Estimated by a model fitted to DFT

Within ML-HSE06, N at a site normally held by O next to a single Sn atom replacing Al in θ-Al2O3 [C2/m] is found to have a binding energy (positive if they attract) (Fermi level at the conduction band's bottom) of -0.31 eV.
The Cu-on-C substitution with Al substituting for C as its nearest neighbour in cubic diamond (C) was studied in estimated HSE06, where its E_B (neutral) equals 4.05 eV.
Li at a site normally held by Ge as a nearest neighbour of an interstitial Co atom in rutile GeO2 [P42/mnm] was studied in ML-predicted HSE06, where its stabilization energy of the pair in Li_Ge(-3) + Co_i(+2) → Li_Ge–Co_i(-1) equals 3.58 eV.
Fluorine at a nitrogen site paired with sodium replacing a gallium atom in wurtzite GaN was studied in ML-estimated HSE06, where its reaction energy gain for F_N(+2) + Na_Ga(-2) → F_N–Na_Ga(0) equals 2.99 eV.
Within ML-predicted HSE06, a Ga_O substitution paired with a Sn_Ga substitution in β-Ga2O3 is found to have a binding energy for E_F pinned at the conduction band's bottom of 0.91 eV.
An In_Ce substitution paired with interstitial hydrogen in fluorite CeO2 was studied in ML-estimated HSE06, where its energy released by the reaction In_Ce(0) + H_i(+1) → In_Ce–H_i(+1) equals 0.49 eV.
A complex of Al on the Zr site and an extra, interstitial Cu atom in monoclinic ZrO2 [P21/c] was studied in ML-HSE06, where its binding energy of the +2 complex equals 1.25 eV.
The N_O-V_O complex in monoclinic HfO2 was studied in ML-HSE06, where its complex binding energy for total charge +1 equals 0.85 eV.